| crystal | symmetry | theory | result |
|---|---|---|---|
| Hf3 Li1 Mg3 Nb3 O18 Rb2 | C2, No. 5 | ML-r2SCANh | electronic part of the relative permittivity (εel) 3.35 |
| Al4 Ga2 Mn3 O12 | Pnma, No. 62 | ML-HSE | electronic part of the relative permittivity (εel) 3.43 |
| As1 Mg1 P1 Sr2 | Cmc2_1, No. 36 | ML-HSE | electronic part of the relative permittivity (εel) 7.04 |
| Ba1 O3 Sr2 | Immm, No. 71 | ML-HSE | electronic part of the relative permittivity (εel) 3.48 |
| F6 K3 N1 O3 Zr1 | P6_3/mmc, No. 194 | ML-r²SCAN | ion-clamped dielectric constant (r²SCAN) 2.15 |
| Ba3 Ca1 O6 Pb2 | P-3m1, No. 164 | ML-HSE | electronic part of the relative permittivity (εel) 4.16 |
| InPO4·H2O | P-1, No. 2 | ML-r²SCAN | ion-clamped dielectric constant (r²SCAN) 2.82 |
| Ba1 Ca1 Co1 O4 | P2_1/m, No. 11 | ML-HSE | electronic part of the relative permittivity (εel) 3.68 |
| MoSe6ICl6 | P-1 | ML-r2SCAN+U+rVV10 and HSE06 | electronic part of the relative permittivity (εel) 5.67 |
| Dy2 O7 W2 | Fd-3m, No. 227 | ML-r2SCAN+U and HSE06 | electronic part of the relative permittivity (εel) 5.55 |
| La1 Nb1 O6 Sr1 Zn1 | P1, No. 1 | ML-r²SCAN | electronic part of the relative permittivity (εel) 4.73 |
| In1 Rh1 S3 | R3m, No. 160 | ML-HSE06, on the structure from r2SCAN+D4 | electronic contribution to the relative permittivity at the HSE06 level 9.0 |